formula, method, remark, electron barrier [eV]
GaN (0001̄) covered by V₂C, ML-r2SCAN with HSE06 band edges, this method failed a lab check, 0.7
"Si (110) covered by Lu₅Si₃, with segregated Au", ML-r2SCAN with HSE06 band edges, this method failed a lab check, 0.3